Provenance: each value below was estimated by a machine-learned model emulating the named method, and none was calculated or measured. Some random noise has been added.

The table lists the estimated r2SCAN segregation energy for a single Zr interstitial at the interface between TaGe2 and Si(110) (remark: an idealized interface) as -2.85 eV.
For N on a host lattice site at the interface that SiGe(110) forms with C49-TiSi2 (C49) (remark: an idealized interface), the segregation energy (negative when the best interface site is more stable than a site inside the semiconductor) expected from estimated r2SCAN is -3.37 eV.
In the estimated r2SCAN description of N at an interstitial site placed at the TaGe2-on-Si(001) interface (remark: an idealized interface), the solute segregation energy (energy with the dopant at its preferred interface site less that with it in the semiconductor) is -2.01 eV.
Based on estimated r2SCAN, the best-site segregation energy for a substitutional N atom at the interface of Si(110) with an overlayer of NiP3 (remark: an idealized interface) is estimated at -1.7 eV.
Result for the Sn/Ge(111) interface with one Bi atom in place of a host Ge atom (remark: an idealized interface), estimated r2SCAN level, interfacial dopant segregation energy: -1.4 eV.
For the Ti_i defect at the interface of YGe on Si(110) (remark: an idealized interface), the segregation energy (final minus initial energy as the dopant leaves the semiconductor interior for the best interface site) expected from estimated r2SCAN is -1.9 eV.
In the estimated r2SCAN description of P on the Si sublattice at the buried interface of TiGe2 (C54)-covered Si(111) (remark: an idealized interface), the energy of segregation (dopant at the optimal interface site minus dopant in the semiconductor) is -0.63 eV.
This section concerns Pt2Ge (Fe2P type) on Si(001) with interstitial Fe at the interface (remark: an idealized interface), whose energy of segregation (dopant at the optimal interface site minus dopant in the semiconductor) in estimated r2SCAN is -2.0 eV.
Going by estimated r2SCAN, the interface segregation energy (referenced to the dopant inside the semiconductor, negative if the best interface site attracts it) for Mg at a site normally held by Si at the Si(001) face beneath a layer of amorphous Zr0.7La0.3O1.85 (remark: an idealized interface; a learned potential made the glass) should be -1.6 eV.
The value we adopt for the estimated r2SCAN interfacial segregation energy (energy at the preferred interface site, taking the semiconductor interior as zero) of one Nb atom in an interstitial position placed at the Ga-on-Ge(001) interface (remark: an idealized interface) is -2.6 eV.
If estimated r2SCAN is used for S at a site normally held by Si in the interfacial region of Pt2Ga3/Si(111) (remark: an idealized interface), the resulting segregation energy per atom (most stable interface position minus a position inside the semiconductor) is -1.49 eV.
